Estimates for ideal, clean interfaces

Cr3C(001) (Pnma) on top of TiSi2(010) (Cmcm) by ML-r²SCAN+rVV10 => work of separation W_sep 5.02 J m-2
Ru2Si(100) (Pnma) on top of PtSi(101) (Pnma) by ML-r²SCAN+rVV10 => work of separation W_sep 4.12 J m-2
Co2MnSn(100) (Fm-3m) on top of BaF2(110) (Fm-3m) by ML-r²SCAN+rVV10 (remark: this method failed a lab check: work of separation) => work of separation W_sep 0.68 J m-2
Hf3AlN(021) (Cmcm) on top of MoP2(010) (Cmc21) by ML-r²SCAN+rVV10 => work of separation W_sep 3.83 J m-2
P-3m1 Ge2As2Te5(0001) on F-43m ZnSe(111)A by ML-r²SCAN+rVV10 => work of separation W_sep 0.31 J m-2
W2C(010) (Pbcn) on top of C(0001) (P63/mmc) by ML-r²SCAN+rVV10 => work of separation W_sep 1.07 J m-2
P63/mmc NbSe2(0001) on Fm-3m SrSe(100) by ML-r²SCAN+rVV10 (remark: this method failed a lab check: work of separation) => work of separation W_sep 0.45 J m-2
Fm-3m Pb(110) on Pm-3m Sr3BiN(100) by ML-r²SCAN+rVV10 (remark: this method failed a lab check: work of separation) => work of separation W_sep 0.95 J m-2
LaPt2(111) (Fd-3m) on top of CoPt(101) (P4/mmm) by ML-r²SCAN+rVV10 => work of separation W_sep 3.4 J m-2
Ag(111) in contact with V2C(111) by ML-r²SCAN+rVV10 (remark: this method has passed no lab check, and failed one on pairs that react) => work of separation W_sep 2.39 J m-2
PtIn2(111) (Fm-3m) on top of LaRh(001) (Cmcm) by ML-r²SCAN+rVV10 => work of separation W_sep 1.88 J m-2
VTc(110) (Pm-3m) on top of ZrB12(110) (Fm-3m) by ML-r²SCAN+rVV10 => work of separation W_sep 5.8 J m-2